ML-r2SCAN+rVV10 gives two-layer ThSe3 (remark: this method failed a lab check) a work of separation of 0.28 J/m².
ML-r2SCAN+rVV10 predicts that bilayer Nb3RhSe8 (remark: this method failed a lab check) has a work of separation of 0.36 J/m².
ML-r2SCAN+rVV10 predicts that two-layer LaCuP2Se6 (remark: this method failed a lab check) has a work of separation of 0.27 J/m².
ML-r2SCAN+rVV10 predicts that two-layer TcTe2 (remark: this method failed a lab check) has a work of separation of 0.33 J/m².
ML-r2SCAN+rVV10 gives two-layer MnPTe4 (remark: this method failed a lab check) a work of separation of 0.37 J/m².
ML-r2SCAN+rVV10 gives bilayer NiSO3 (remark: this method failed a lab check) a work of separation of 0.33 J/m².
ML-r2SCAN+rVV10 predicts that bilayer MnTe2 (remark: this method failed a lab check) has a work of separation of 0.38 J/m².
ML-r2SCAN+rVV10 predicts that bilayer NbCoS4 (remark: this method failed a lab check) has a work of separation of 0.35 J/m².
ML-r2SCAN+rVV10 predicts that bilayer Nb2PtS6 (remark: this method failed a lab check) has a work of separation of 0.35 J/m².
ML-r2SCAN+rVV10 gives bilayer Nb2TlSe3 (remark: this method failed a lab check) a work of separation of 0.43 J/m².
ML-r2SCAN+rVV10 gives two-layer V2Te2O7F2 (remark: this method failed a lab check) a work of separation of 0.79 J/m².
ML-r2SCAN+rVV10 predicts that two-layer SrCl2O4 (remark: this method failed a lab check) has a work of separation of 0.32 J/m².
ML-r2SCAN+rVV10 predicts that bilayer Bi2AsSe2 (remark: this method failed a lab check) has a work of separation of 0.34 J/m².
ML-r2SCAN+rVV10 predicts that two-layer MnPS3 (remark: this method failed a lab check) has a work of separation of 0.25 J/m².
ML-r2SCAN+rVV10 gives bilayer WSe2 (remark: this method failed a lab check) a work of separation of 0.35 J/m².
ML-r2SCAN+rVV10 predicts that bilayer BeI2 (remark: this method failed a lab check) has a work of separation of 0.17 J/m².
ML-r2SCAN+rVV10 gives two-layer InO(OH) (remark: this method failed a lab check) a work of separation of 0.69 J/m².
ML-r2SCAN+rVV10 predicts that bilayer ThTe2Br2 (remark: this method failed a lab check) has a work of separation of 0.23 J/m².
ML-r2SCAN+rVV10 predicts that two-layer SnFeTe4 (remark: this method failed a lab check) has a work of separation of 0.38 J/m².
ML-r2SCAN+rVV10 predicts that two-layer HfCu2Te4 (remark: this method failed a lab check) has a work of separation of 0.36 J/m².
ML-r2SCAN+rVV10 gives two-layer Hg3PSe4I (remark: this method failed a lab check) a work of separation of 0.30 J/m².
ML-r2SCAN+rVV10 predicts that two-layer CuB2Se6 (remark: this method failed a lab check) has a work of separation of 0.31 J/m².
ML-r2SCAN+rVV10 gives two-layer NbMn2Te3 (remark: this method failed a lab check) a work of separation of 0.33 J/m².
ML-r2SCAN+rVV10 gives bilayer bismuth (remark: this method failed a lab check) a work of separation of 0.37 J/m².
ML-r2SCAN+rVV10 gives two-layer YMn2Te3 (remark: this method failed a lab check) a work of separation of 0.33 J/m².
ML-r2SCAN+rVV10 gives bilayer MoCdTeO6 (remark: this method failed a lab check) a work of separation of 0.55 J/m².
ML-r2SCAN+rVV10 gives bilayer TcIr2Te4 (remark: this method failed a lab check) a work of separation of 0.53 J/m².
ML-r2SCAN+rVV10 predicts that two-layer MnBi2Se4 (remark: this method failed a lab check) has a work of separation of 0.30 J/m².
ML-r2SCAN+rVV10 predicts that bilayer ScI2 (remark: this method failed a lab check) has a work of separation of 0.21 J/m².
ML-r2SCAN+rVV10 gives two-layer VI2 (remark: this method failed a lab check) a work of separation of 0.21 J/m².
ML-r2SCAN+rVV10 predicts that bilayer WLi2S4 (remark: this method failed a lab check) has a work of separation of 0.18 J/m².
ML-r2SCAN+rVV10 predicts that bilayer Co2PSe2 (remark: this method failed a lab check) has a work of separation of 0.43 J/m².